the interface between Pd5B2 and InAlAs2(001) was studied in ML-r²SCAN, where its interface energy equals 0.54 J/m².

Within ML-r²SCAN, the interface between NiB and O-terminated diamond(111) is found to have an interface energy of -3.57 J/m².